Estimates from a network trained on simulations (not simulated directly).

Q: What does ML-r²SCAN with HSE06 band edges give for a La atom occupying an Ag lattice site (LaAg) in AgCu3O2 (space group #166) (remark: further charges may be stable)?
A: The E(1+/0) - E_VBM is 1.65 eV.

Q: What does ML-r²SCAN with HSE06 band edges give for H in an interstitial position (H_i) in ordered Rb0.5Li0.5NO3 (space group #7) (defect formation energy minimized over growth conditions) (remark: further charges may be stable)?
A: The formation energy (EF = Eg/2) is 1.49 eV.

Q: What does ML-r²SCAN+rVV10 with HSE06 band edges give for a Te atom occupying a Se lattice site (TeSe) in KBSe3 (space group #14) (remark: further charges may be stable)?
A: The E(1+/0) - E_VBM is 0.09 eV.

Task: estimate the ML-r²SCAN on a learned potential's paths result for V_Fe migration in La3FeAlS7 (space group #173) (ion charge: 2, path: the easiest).
Answer: barrier height for migration 0.72 eV

Task: estimate the ML-r²SCAN+rVV10 with HSE06 band edges result for monolayer Bi2Se3 on 1T-TaS2 (remark: this method failed a lab check).
Answer: n-SBH -0.20 eV

Task: estimate the ML model of an optimally tuned hybrid with spin-orbit coupling result for CaTiN2 (space group #19).
Answer: predicted band gap 3.00 eV

Task: estimate the ML-r2SCAN result for the (1-10) surface of CsZr2Ti3NbO13 (space group P-1).
Answer: valence band maximum below the vacuum level 6.54 eV

Task: estimate the ML-r²SCAN+rVV10 result for a (11-20)-oriented surface of Sc5Ga3C (space group #193).
Answer: γ_surf 1.65 J m⁻²